# Values estimated by a neural network for known or invented materials (not first-principles results)

ML-HSE predicts that LuMnSb6O12 (P3m1) has a predicted bandgap of 2.43 eV.